{"compound": "melt-quenched amorphous 68.1SiO2-27.2GeO2-4.7Ta2O5 (mol%)", "method": "ML-r²SCAN", "remark": "a learned potential made the glass", "zero-frequency dielectric constant": 4.87}
{"compound": "Fm-3m YB12(100) on R-3c Ga2O3(01-12)", "method": "ML-r2SCAN+rVV10 with HSE06 band edges", "remark": "this method failed a lab check", "Schottky barrier height for electrons [eV]": 0.68}
{"compound": "scandium", "space_group": "#229", "system": "Zn in dilute solid solution", "method": "ML-r²SCAN", "ΔH_sol (elemental solute reference) [eV]": -0.43}
{"compound": "CuBSe2(110) deposited on SrI2(101) [Pnma]", "method": "ML-r2SCAN+rVV10 with HSE06 band edges", "valence-band edge of CuBSe2 above that of SrI2 [eV]": 1.43}
{"compound": "IrPd3Zr4", "space_group": "#123", "method": "ML-r²SCAN", "predicted energy band gap [eV]": 0.00}
{"compound": "ScInAl2", "space_group": "I4/mmm", "system": "(112) surface", "method": "ML-r²SCAN", "work function Φ [eV]": 4.08}
{"compound": "Ba3BiIrO9Ru", "space_group": "#9", "method": "ML-r²SCAN", "conduction-band effective mass [m_e]": 9.6}
{"compound": "Ca4Zr3TiO12", "space_group": "C2/c", "method": "ML-r²SCAN", "ΔHf [eV atom⁻¹]": -3.53}
{"compound": "Cr in Au at 700 K", "method": "ML-r²SCAN", "free energy of grain boundary segregation [eV]": -0.10}
{"compound": "SSb2Se2(101) surface", "space_group": "#62", "method": "ML-r2SCAN+rVV10", "γ_surf [J m-2]": 0.27}
{"compound": "AuPPt2", "space_group": "#63", "method": "ML-r²SCAN", "plasma frequency [eV]": 4.45}
{"compound": "Li(110) on ZrSi(111) (FeB structure)", "method": "ML-r2SCAN+rVV10", "remark": "this method failed a lab check", "work of separation [J m-2]": 1.79}
{"compound": "Pm-3m ScAl3(110) on Cm ScAl3N4(010) [wurtzite (11-20)]", "method": "ML-r2SCAN+rVV10 with HSE06 band edges", "remark": "this method failed a lab check", "Schottky barrier height for electrons [eV]": 1.99}
{"compound": "Cu3Mo2Rh3Ru3V3W6", "space_group": "#47", "method": "ML-r²SCAN", "predicted energy band gap [eV]": 0.00}
{"compound": "Ge1−xSnx (x = 0.03125)/Si0.40625Ge0.53125Sn0.0625, strained to Ge (110)", "method": "ML-HSE06+SOC", "remark": "this method failed a lab check", "valence-band edge of Ge0.96875Sn0.03125 above that of Si0.40625Ge0.53125Sn0.0625 [eV]": 0.29}
{"compound": "crystalline NiW on amorphous ZrO2", "method": "ML-r²SCAN", "remark": "a learned potential made the glass", "work of adhesion Wad for rigid separation [J m-2]": 3.09}
{"compound": "TixHf1−xO2 (x = 0.8)/GaN heterojunction", "method": "ML-r2SCAN with hybrid band edges", "remark": "a learned potential made the glass; this method failed a lab check", "conduction-edge offset (Ti0.8Hf0.2O2 relative to GaN) [eV]": 0.73}
{"compound": "Fe2GeO5", "space_group": "#62", "method": "ML-r2SCANh", "static dielectric constant κ": 12.9}
{"compound": "H2S2Sr", "space_group": "#164", "method": "ML-r²SCAN", "ΔHf [eV atom⁻¹]": -1.10}
{"compound": "Eu2GeMoO8", "space_group": "Pbca", "method": "ML-r²SCAN", "mh* [m_e]": 9.9}
{"compound": "Ni3B7O13Cl", "space_group": "F-43c", "system": "at 300 K", "method": "ML-r2SCAN+U", "phonon thermal conductivity of the isotopically pure crystal [W/mK]": 3.06}
{"compound": "CaGa2O4(100) surface", "space_group": "#227", "method": "ML-r²SCAN", "ionization potential [eV]": 5.57}
{"compound": "Al3Sc(111) bonded to InTaO4(010)", "method": "ML-r2SCAN+rVV10 with HSE06 band edges", "Schottky barrier height for electrons [eV]": 1.17}
{"compound": "CoCrHo14O16", "space_group": "#47", "method": "ML-r2SCAN+U", "plasma frequency [eV]": 2.05}